Rough figures, taken from calculations and perturbed at random.

Approximate r²SCAN band offset VBM(Si) − VBM(Si₀.₇₅Ge₀.₂₅) for the interface of Si on Si0.75Ge0.25(001) (remark: the alloy is an ordered stand-in): -0.15 eV.
Note on Fe_Al or Fe_Ga at the AlN/GaN(0001) interface (2.85 x 10^14 cm^-2): interface segregation energy with respect to a bulk-like site in AlN with approximate HSE is about 0.01 eV.
Note that the approximate r2SCAN+rVV10 unrelaxed work of separation W_sep for a graphite contact to 1L PtSe₂ is 0.01 J/m2.
The entry for a Sn–Fe defect pair (SnGa–FeGa) in wurtzite GaN (P6₃mc) records the approximate r²SCAN pairing energy (Fe_Ga⁰ + Sn_Ga⁺ → (Fe_Ga–Sn_Ga)⁺, isolated defects minus complex) as -0.34 eV.
Note that the approximate HSE metastable (+/0) defect level below the bottom of the conduction band for a Si–F defect pair (SiHf–FO) in ordered Hf₀.₅Zr₀.₅O₂ (Pc, ordered alloy structure) is about 0.24 eV.
For a system consisting of a Mg–B defect pair (MgSi–BSi) in β-Si₃N₄ (P6₃/m) (remark: the host may rearrange around B_Si–Mg_Si(+1)), the approximate PBE0 (+/0) defect level above the top of the valence band is about 0.10 eV.
Estimated migration barrier in the (0 0 1) plane for B hopping between interstitial positions in bulk 2H-MoS₂ (q = -1) (approximate r²SCAN): about 1.11 eV.
In approximate HSE, the partition energy in In₀.₅Al₀.₅P relative to In₀.₅Ga₀.₅P associated with Zn replacing Al, Ga or In at the interface of In₀.₅Al₀.₅P grown on (001) In₀.₅Ga₀.₅P (1.55 x 10^14 cm^-2) is about 0.14 eV.
